{"compound": "La2AgPd3Sb4", "space_group": "P-4m2, tetragonal", "method": "ML-r2SCAN meta-GGA", "intraband plasma frequency [eV]": 3.40}
{"compound": "Sr6Ho2Si2PbO15", "space_group": "Fm-3m, cubic", "method": "ML-r2SCAN meta-GGA", "me* [mₑ]": 0.53}